Estimated by a model fitted to DFT

At the ML-estimated r2SCAN+rVV10 level, fcc Th(100)/half-Heusler NbFeSb(110) (remark: this method failed a lab check: work of separation) shows a work of separation of 3.07 J/m².

According to ML-estimated r2SCAN+rVV10, Li(110) bonded to Si-terminated Mo₃Si(110) (remark: this method has passed no lab check, and failed one on pairs that react) has a work of separation of 2.2 J/m².

According to ML-estimated r2SCAN+rVV10, hexagonal TiSe(101̄0)/tetragonal FeNi(001) has a work of separation of 2.8 J/m².

At the ML-estimated r2SCAN+rVV10 level, tetragonal MnF₂(100)/rock-salt NaI(100) shows a work of separation of 0.27 J/m².

At the ML-estimated r2SCAN+rVV10 level, Fm-3m CoSi2(111) on P63/mmc SrAgP(10-12) (remark: this method failed a lab check: work of separation) shows a work of separation of 1.61 J/m².

According to ML-estimated r2SCAN+rVV10, rhombohedral TlBiS₂(0001)/orthorhombic Sr₂SnS₄(100) has a work of separation of 0.55 J/m².

According to ML-estimated r2SCAN+rVV10, cubic LiBr(110)/rhombohedral Ga₂O₃(011̄2) has a work of separation of 0.58 J/m².

According to ML-estimated r2SCAN+rVV10, hexagonal NbSe₂(0001)/cubic Li₂Se(111) (remark: this method failed a lab check: work of separation) has a work of separation of 0.4 J/m².

According to ML-estimated r2SCAN+rVV10, C40 NbGe₂(0001)/fluorite CaF₂(111) (remark: this method failed a lab check: work of separation) has a work of separation of 0.65 J/m².

According to ML-estimated r2SCAN+rVV10, cubic NbO(100)/zinc-blende ZnTe(110) (remark: this method failed a lab check: work of separation) has a work of separation of 1.59 J/m².

According to ML-estimated r2SCAN+rVV10, cubic Fe₃O₄(100)/Heusler Co₂MnGe(100) has a work of separation of 3.08 J/m².

At the ML-estimated r2SCAN+rVV10 level, orthorhombic HfGeTe₄(010)/orthorhombic LaGaO₃(100) shows a work of separation of 0.29 J/m².

At the ML-estimated r2SCAN+rVV10 level, tetragonal RbN₃(001)/tetragonal CdGeAs₂(101) shows a work of separation of 0.54 J/m².

At the ML-estimated r2SCAN+rVV10 level, cubic ScPd₃(110)/cubic KBr(110) (remark: this method failed a lab check: work of separation) shows a work of separation of 0.68 J/m².

According to ML-estimated r2SCAN+rVV10, Fe(110) bonded to C54-type TiSi₂(010) (remark: this method has passed no lab check, and failed one on pairs that react) has a work of separation of 4.05 J/m².

At the ML-estimated r2SCAN+rVV10 level, tetragonal V₅Si₃(100)/tetragonal HgCdTe₂(001) [zincblende (100)] (remark: this method failed a lab check: work of separation) shows a work of separation of 2.47 J/m².

At the ML-estimated r2SCAN+rVV10 level, tetragonal MoSi₂(001)/tetragonal Nb₃Si(100) shows a work of separation of 3.9 J/m².

At the ML-estimated r2SCAN+rVV10 level, P4/mmm FePd(001) on P-6m2 LiPd(10-10) shows a work of separation of 3.52 J/m².

At the ML-estimated r2SCAN+rVV10 level, orthorhombic Pt₂Ge₃(001)/tetragonal Sr₄As₂O(001) (remark: this method failed a lab check: work of separation) shows a work of separation of 1.27 J/m².

According to ML-estimated r2SCAN+rVV10, Na(110) bonded to polar orthorhombic hafnia-type ZrO₂(110) (remark: this method failed a lab check: a work of adhesion's change between two substrates) has a work of separation of 0.78 J/m².

According to ML-estimated r2SCAN+rVV10, fcc Ag(100)/cubic CoSi(110) has a work of separation of 2.21 J/m².

At the ML-estimated r2SCAN+rVV10 level, Ca(001) bonded to HfGeO₄(001) (remark: this method failed a lab check: a work of adhesion's change between two substrates) shows a work of separation of 2.81 J/m².

At the ML-estimated r2SCAN+rVV10 level, tetragonal Y₂BiO₂(001)/cubic Mo₃Ga(100) shows a work of separation of 2.69 J/m².

At the ML-estimated r2SCAN+rVV10 level, tetragonal NbAs(001)/cubic LaPd₃(111) shows a work of separation of 2.85 J/m².